ML estimates for possibly hypothetical materials:

[ML-hybrid DFT (HSE06)] AgCd₂InS₄ (I-42m, No. 121), Sm-for-Ag substitution (remark: further charges may be stable; 4f levels left out): transition level above valence band (+1/0) = 1.74 eV